Estimated by a model fitted to DFT

- I4/mmm Ba2ZrO4(110) on P63mc InN(10-10): ML-r²SCAN+rVV10 work of separation 1.2 J/m^2
- hexagonal Ti3Se4(11-20) on top of tetragonal NbAs(001): ML-r²SCAN+rVV10 work of separation 2.3 J/m^2
- interface between Bi(0001) and VC(110) (rock salt structure): ML-r²SCAN+rVV10 (remark: this method has passed no lab check, and failed one on pairs that react) work of separation 1.4 J/m^2
- orthorhombic HfSi2(010) on top of CsCl-type NdZn(100): ML-r²SCAN+rVV10 work of separation 3.6 J/m^2
- rhombohedral Tl2O(0001) on top of hexagonal LaSeF(10-10): ML-r²SCAN+rVV10 work of separation 0.3 J/m^2
- Fm-3m LaBi(100) on Fm-3m Rb2PtCl6(100): ML-r²SCAN+rVV10 (remark: this method failed a lab check: work of separation) work of separation 0.4 J/m^2
- HfO2(001) (Pbca) on top of cubic LiCl(100): ML-r²SCAN+rVV10 work of separation 0.9 J/m^2
- cubic ZrRh3(100) on top of hexagonal ZrB2(11-20): ML-r²SCAN+rVV10 work of separation 4.9 J/m^2
- fcc Cu(100) on top of rhombohedral AgScO2(01-12): ML-r²SCAN+rVV10 (remark: this method failed a lab check: work of separation) work of separation 1.3 J/m^2
- chalcopyrite ZnSnSb2(110) on top of trigonal SrSb2O6(10-11): ML-r²SCAN+rVV10 work of separation 0.8 J/m^2
- hexagonal PbI2(0001) on top of orthorhombic YCuS2(100): ML-r²SCAN+rVV10 work of separation 0.2 J/m^2
- interface between Ce(001) and RhSi(110) (FeSi structure): ML-r²SCAN+rVV10 (remark: this method has passed no lab check, and failed one on pairs that react) work of separation 3.1 J/m^2